Machine-learning estimates, not calculations

Task: estimate the ML-estimated DFT-HSE06 result for Si$_{C}$-Mg$_{Si}$ in 4H-SiC.
Answer: complex binding energy for Mg$_{Si}$ (q = -1) + Si$_{C}$ (q = 0) ⇌ (Mg$_{Si}$-Si$_{C}$) (q = -1) (positive = bound) 0.72 eV

Task: estimate the ML-predicted DFT-HSE06 result for Be$_{Zn}$-B$_{In}$ in InGaZnO$_4$ (space group #10) (an ordered alloy).
Answer: complex binding energy for B$_{In}$ (q = +1) + Be$_{Zn}$ (q = +1) ⇌ (B$_{In}$-Be$_{Zn}$) (q = +2) (positive = bound) 0.08 eV

Task: estimate the ML-estimated DFT-HSE06 result for Mg on Hf's site next to interstitial Na in monoclinic HfO2 (space group P21/c).
Answer: complex binding energy for Mg$_{Hf}$ (q = -2) + Na$_{i}$ (q = +1) ⇌ (Mg$_{Hf}$-Na$_{i}$) (q = -1) (positive = bound) 1.23 eV

Q: What does surrogate DFT-HSE06 give for Lu on Al's site next to Si on La's site in rhombohedral LaAlO3 (space group R-3c)?
A: The complex binding energy for Lu$_{Al}$ (q = +1) + Si$_{La}$ (q = +1) ⇌ (Lu$_{Al}$-Si$_{La}$) (q = +2) (positive = bound) is 0.69 eV.

Task: estimate the estimated DFT-HSE06 result for Li$_{Zr}$-Ga$_{Zr}$ in monoclinic ZrO$_2$ (remark: shallow levels aren't counted).
Answer: E(2−/4−) - E$_{VBM}$ 2.16 eV

Task: estimate the ML-predicted DFT-HSE06 result for a complex of a vanadium interstitial defect and a Co interstitial defect in c-Si.
Answer: complex binding energy for neutral pair from neutral constituents (positive = bound) 0.93 eV

Task: estimate the estimated DFT-HSE06 result for Ag on Si's site next to B on Si's site in zinc-blende SiGe (space group F-43m) (an ordered alloy).
Answer: complex binding energy for neutral pair from neutral constituents (positive = bound) 0.42 eV

Q: What does ML-estimated DFT-HSE06 give for Ni$_{i}$-Na$_{i}$ in C (space group #227)?
A: The complex binding energy for Na$_{i}$ (q = +1) + Ni$_{i}$ (q = -1) ⇌ (Na$_{i}$-Ni$_{i}$) (q = 0) (positive = bound) is 1.87 eV.